orthorhombic F1 Li1 O1 Sr1 in Pnma was studied in ML-r²SCAN, where its hole eff. mass equals 2.61 mₑ.
orthorhombic Ga3 N4 Y1 in Pmn2₁ was studied in ML-r²SCAN+rVV10 (remark: without LO-TO splitting), where its maximum zone-center phonon frequency (no LO-TO splitting) equals 718 cm^-1.
Within ML-r²SCAN, SrPd6Ir4 in P-6m2 is found to have a bulk modulus B of 197 GPa.
Within ML-r²SCAN, rhombohedral Fe1 In2 Mo15 Pt9 W12 in R3m (remark: without LO-TO splitting) is found to have a maximum zone-center phonon frequency (no LO-TO splitting) of 275 cm^-1.